A fitted model's guesses (not simulated directly).

Formula  Symmetry  Functional  Remark  Predicted band-gap energy [eV]
PbIn₁₆Se₇S₁₆  #1  ML-HSEsol  -  2.01
C₁₄H₁₆O₄S  #2  ML-hybrid DFT (HSE06)  -  4.31
V4Se5S5  P-62c  ML-GW (G0W0 from r2SCAN)  -  0.72
Sc₂TiAlC  #123  ML-hybrid DFT (HSE06)  -  0.00
Li₂CoN  #12  ML-hybrid DFT (HSE06)  -  0.52
BiZnCl₄  #126  ML-hybrid DFT (HSE06)  -  3.91
Au₈C₄SeS₃  #166  ML-hybrid DFT (HSE06)  -  1.04
BaSr₂Cu₂Sc₂O₅Mg₂  #139  ML-hybrid DFT (HSE06)  -  0.00
PtI₃  #163  ML-HSE06+D3  -  1.07
PbNb₂O₆  #162  ML-hybrid DFT (HSE06)  -  3.15
Na6AlGe2SbO11  R-3  ML-DD-r2SCANH  -  6.96
K4AgPO4  P21/m  ML-hybrid DFT (HSE06)  -  1.17
Sr2Ru4SnSb3  P-4m2  ML-hybrid DFT (HSE06)  -  0.00
Na₄PbBr₆  #55  ML-hybrid DFT (HSE06)  -  4.40
Cs₂Co(CS₄)₂·6H₂O  #14  ML-hybrid DFT (HSE06)  -  3.23
AlAsO₃  #148  ML-G0W0 with spin-orbit coupling  -  6.55
K₂RbSr₃Tb₃W₃O₁₈  #5  ML-hybrid DFT (HSE06)  4f levels left out  4.35
Fr₃SF  #221  ML-hybrid DFT (HSE06)  -  2.37
Sc₂SnO₄  #71  ML-G0W0 with spin-orbit coupling  -  2.63
BaAg₂SiSe₄  #23  ML-DD-RSH-CAM with spin-orbit coupling  -  1.61
RbAlTe₂  #15  ML-DD-RSH-CAM with spin-orbit coupling  -  3.40
TlErP₂Se₆  #4  ML-hybrid DFT (HSE06)  4f levels left out  2.22
LiTm₁₅NbFe₂Sb₉P₂  #10  ML-hybrid DFT (HSE06)  4f levels left out  0.00
LiYTeSe  #160  ML-hybrid DFT (HSE06)  -  1.75